Surrogate-model predictions

estimated HSE06 gives the first-neighbour pair formed by K at a site normally held by Ga and the Hf_Ga substitutional defect in monoclinic Ga2O3 a fixed-charge binding energy (q = -1) of 0.93 eV.